# Neural-network predictions for materials that may not exist (not simulated directly)

According to ML-r²SCAN+rVV10, against HSE06's band edges, a H interstitial defect (H_i) in antimony(III) selenide (R-3m) has a deepest defect transition level, from the nearer of the VBM and CBM of 0.111 eV.